Furthermore, MnEu$_{2}$I$_{2}$O$_{3}$ exhibits an ML-estimated volume per atom of 21.2 Å³ per atom.

Sample: YOSbSe$_{2}$. Known ML-estimated band gap: 0.58 eV.